Estimates from a network trained on simulations for possibly hypothetical materials (not first-principles results):

Within ML-r²SCAN+rVV10, amorphous Mn₀.₆₅H₀.₃₅ (mass density 2.547 g cm⁻³) (remark: a learned potential made the glass) is found to have an elastic modulus (E) of 177 GPa.
Within ML-r²SCAN, LuSi2IrPd2 (space group R3m, no. 160) is found to have a heat of formation of -0.88 eV/atom.